Surrogate-model predictions

| Formula | Method | Remark | Work of separation [J m-2] |
|---|---|---|---|
| Im-3m Ta(110) on Pmmn Ag3Sn(021) | estimated r2SCAN+rVV10 | - | 2.9 |
| magnesium germanium nitride (100) with a Cr$_3$C(001) overlayer | estimated r2SCAN+rVV10 | this method failed a lab check: work of separation | 3.7 |
| tin telluride (100) with a tantalum(110) overlayer | estimated r2SCAN+rVV10 | this method failed a lab check: work of separation | 2.9 |
| strontium hydride chloride (001) with a Pd$_3$Sn(100) overlayer | estimated r2SCAN+rVV10 | this method failed a lab check: work of separation | 0.8 |
| nickel(111) bonded to Hf-terminated aluminium diboride-structured hafnium diboride (0001) | estimated r2SCAN+rVV10 | this method has passed no lab check, and failed one on pairs that react | 5.4 |
| Y$_6$WO$_{12}$(11$\bar{2}$0) with a hafnium carbide (100) overlayer | estimated r2SCAN+rVV10 | this method failed a lab check: work of separation | 1 |
| rhodium(111) bonded to fluorite-structured calcium fluoride (111) | estimated r2SCAN+rVV10 | this method failed a lab check: a work of adhesion's change between two substrates | 0.6 |
| strontium titanate (100) with a gallium phosphide (100) overlayer | estimated r2SCAN+rVV10 | - | 1.4 |
| silver(001) bonded to boron nitride (110) (zinc blende type) | estimated r2SCAN+rVV10 | this method failed its lab check | 1 |
| bcc tungsten(110) with a ThGe(100) overlayer | estimated r2SCAN+rVV10 | - | 3.4 |
| Fm-3m VH2(111) on 4H SiC(0001)B | estimated r2SCAN+rVV10 | this method failed a lab check: work of separation | 3.5 |
| Pm-3m HoTl(100) on Fm-3m Pd(111) | estimated r2SCAN+rVV10 | - | 4.4 |
| β-W(100) with a Hf$_3$Te$_2$(001) overlayer | estimated r2SCAN+rVV10 | - | 1.8 |
| strontium hydride chloride (001) with a KErS$_2$(10$\bar{1}$4) overlayer | estimated r2SCAN+rVV10 | - | 0.7 |
| Imm2 Cu2GeTe3(010) on Pbcn W2C(010) | estimated r2SCAN+rVV10 | - | 2.4 |
| hexagonal molybdenum ditelluride (0001) with an indium monoselenide (0001) [P$\bar{6}$m2] overlayer | estimated r2SCAN+rVV10 | - | 0.2 |